Crystal, Space group, Method, Result
MgSeO₃·H₂O, P2₁/c, ML-hybrid DFT (HSE06), high-frequency dielectric constant 2.70
Na₂SrI₄, Pbam, ML-r2SCAN+rVV10, electron band mass 0.40 m0